Estimated by a model fitted to DFT

According to surrogate r2SCAN+rVV10, cubic Ar(100) grown on cubic Cu3NbSe4(100) has a work of separation per unit area of 0.17 J m⁻².

At the surrogate r2SCAN+rVV10 level, cubic MgAu(111) grown on hexagonal NbSe2(0001) shows a work of separation per unit area of 1.34 J m⁻².

At the surrogate r2SCAN+rVV10 level, hexagonal MgTe(11-20) grown on tetragonal WO3(001) shows a work of separation per unit area of 0.9 J m⁻².

According to surrogate r2SCAN+rVV10, trigonal Ta2C(0001) grown on cubic V3Si(110) has a work of separation per unit area of 5.01 J m⁻².